Machine-learning estimates for known or invented materials.

hexagonal intermetallic UCu₃ [P6₃/mmc], (0001) surface
functional: ML-r²SCAN
work function: 3.56 eV

BaCd2 [Imma], (101) surface
functional: ML-r²SCAN
work function: 2.37 eV

ZnSc8Ti9N18 [R-3m], (01-12) surface
functional: ML-r²SCAN
work function: 2.63 eV

orthorhombic intermetallic Y₃CuZn₂ [Cmmm], (001) surface
functional: ML-r²SCAN+rVV10
work function: 3.60 eV

tetragonal intermetallic Rh₂PtZn [I4̄m2], (100) surface
functional: ML-r²SCAN
work function: 4.79 eV

rhombohedral intermetallic Fe₃Ga₂ [R3̄m], (0001) surface
functional: ML-r²SCAN
work function: 4.62 eV

orthorhombic yttrium zinc germanide Y₂Zn₃Ge [Pmm2], (001) surface
functional: ML-r²SCAN
work function: 2.91 eV

hexagonal Sc₂B₂S [P6̄m2], (0001) surface
functional: ML-r²SCAN
work function: 5.21 eV